## Fe₂Ba₃O₆ in R-3m
ML-r2SCAN+rVV10 results
predicted VBM–CBM gap: 2.1 eV

## AlNdFe₁₄ in P4/mmm
ML-r²SCAN results
remark: 4f levels left out
predicted VBM–CBM gap: 0.0 eV

## OF₉Rh in R3
ML-r2SCAN+rVV10 results
predicted VBM–CBM gap: 0.9 eV

## SnIr10O5 in P-3m1
ML-r²SCAN results
predicted VBM–CBM gap: 0.0 eV

## Ru₆CBr₁₂ in P-1
ML-r2SCAN+U+rVV10 results
predicted VBM–CBM gap: 0.5 eV

## Sc3S4 in C2/m
ML-r2SCAN+rVV10 results
predicted VBM–CBM gap: 0.0 eV

## MoTiMn₂N₄ in I4/mmm
ML-r²SCAN results
predicted VBM–CBM gap: 0.0 eV

## SnSc₄P₂ in Cmcm
ML-r²SCAN results
predicted VBM–CBM gap: 0.0 eV